Estimated by a model fitted to DFT

formula  space group  system  method  remark  result
α-GaN  -  single S atom replacing N immediately neighbouring Cu on the Ga sublattice  surrogate HSE06  shallow levels aren't counted  +1/0 level, VBM-referenced 0.15 eV
MoS2  -  interstitially diffusing Cl [-1], bulk 2H  estimated r2SCAN  -  migration enthalpy 0.93 eV
anatase TiO2  -  S on O's site next to Zr on Ti's site  surrogate HSE06  shallow levels aren't counted  thermodynamic +8/+6 level above the valence band 1.16 eV
MgO  Fm-3m  complex of an empty O lattice site and the F_O substitutional defect at nearest-neighbour separation  surrogate HSE06  -  binding energy of the pair in charge state +3 -0.76 eV
In2O3  -  +1 state of interstitially diffusing H, bixbyite  ML-predicted r2SCAN  -  energy barrier for diffusion (excluding formation) 0.87 eV
InGaZnO4  P2/m  interstitial cobalt diffusion, ordered crystalline, charge +3  ML-estimated r2SCAN  -  migration barrier 1.16 eV
4H-SiC  P63mc  W on C's site next to a vacancy of C  ML-estimated HSE06  shallow levels aren't counted  +3/+2 level, VBM-referenced 0.45 eV
wurtzite BeO  P63mc  B at a Be site paired with Nb substituting for Be  estimated HSE06  shallow levels aren't counted  0/-1 thermodynamic level (from VBM) 7.29 eV
zincblende Si₀.₅Ge₀.₅  -  complex formed by vanadium in an interstitial position and a copper atom occupying a germanium lattice site, ordered mixed crystal  estimated HSE06  shallow levels aren't counted  transition level above valence band (0/-1) 0.55 eV
HfZrO4  Pc  F in place of one O atom next to a Co atom at an interstitial site, an ordered alloy  ML-predicted HSE06  -  binding energy (positive if they attract) (F_O(-1) + Co_i(-1) → F_O–Co_i(-2)) 0.77 eV
zinc-blende ZnTe  -  P atom at an interstitial site in charge state +1  ML-predicted r2SCAN  -  diffusion barrier 0.6 eV
zinc-blende InP  -  As on In's site next to a vacancy of In  ML-predicted HSE06  -  binding energy (positive if they attract) (between neutral defects) 1.66 eV
α-Al2O3  -  Cl on the O site next to a Cu interstitial  estimated HSE06  -  binding energy (positive if they attract) (Cl_O(+1) + Cu_i(+2) → Cl_O–Cu_i(+3)) -0.49 eV
polar orthorhombic HfO2  -  1NN complex of the Li_i defect with N at a site normally held by O  surrogate HSE06  shallow levels aren't counted  position of the +6/+4 level above the VBM 1.03 eV
ZrSiO4  I41/amd  nearest-neighbor pair of interstitial hydrogen and potassium replacing a zirconium atom  ML-estimated HSE06  -  binding energy (attraction positive) for K_Zr(-3) + H_i(-1) → K_Zr–H_i(-4) -0.66 eV
alpha-quartz SiO2  P3221  interstitial Fe next to interstitial H  estimated HSE06  -  charge-neutral pair binding energy 1.67 eV
zinc-blende GaAs  F-43m  Cr interstitial next to a Cu atom at an interstitial site  ML-predicted HSE06  -  energy gain upon Cr_i(0) + Cu_i(+1) + e⁻ → Cr_i–Cu_i(0) 0.55 eV
β-Si3N4  -  In on Si's site next to interstitial H  ML-predicted HSE06  shallow levels aren't counted  location of ε(0/-2) above the valence band edge 4 eV
rutile SnO2  P42/mnm  Si on the Sn sublattice in the first coordination shell of a single Mg atom replacing Sn  ML-estimated HSE06  -  stabilization energy of the pair in Mg_Sn(0) + Si_Sn(+1) → Mg_Sn–Si_Sn(+1) 1.09 eV
m-ZrO2  -  In on Zr's site next to Sr on Zr's site  surrogate HSE06  -  reaction energy gain for In_Zr(0) + Sr_Zr(0) → In_Zr–Sr_Zr(0) 0.85 eV
wurtzite AlN  -  interstitially diffusing B in the +1 charge state  estimated r2SCAN  -  energy barrier for diffusion (excluding formation) 1.25 eV
h-BN  -  Sr-on-B substitution with substitutional Cl on the N site as its nearest neighbour  surrogate HSE06  shallow levels aren't counted  0/-1 charge-state transition energy above the VBM 4.3 eV
beta-Ga2O3  C2/m  single P atom replacing O directly beside the In-on-Ga substitution  surrogate HSE06  -  binding energy (Fermi level at the conduction band's bottom) -0.05 eV
sphalerite (ZnS)  -  carbon replacing a sulfur atom next to carbon replacing a zinc atom  ML-HSE06  -  binding energy for all-neutral constituents 4.05 eV
In0.5Ga0.5As, with In and Ga in alternate (001) planes (the real alloy is mostly random)  -  nearest-neighbour pair of N at an interstitial site and Hf substituting for In  ML-predicted HSE06  -  binding energy (Fermi level at mid-gap) 0.72 eV
diamond cubic Si  Fd-3m  Au on Si's site next to Sc on Si's site  ML-predicted HSE06  -  binding energy (positive if they attract) (between neutral defects) 1.75 eV
zinc-blende GaP  F-43m  Cu_i-N_i pair  ML-estimated HSE06  shallow levels aren't counted  ε(+1/0) above the valence band maximum 0.45 eV
litharge-type SnO  -  I_O–V_O complex in the +3 charge state  ML-r2SCAN  -  migration energy 1.81 eV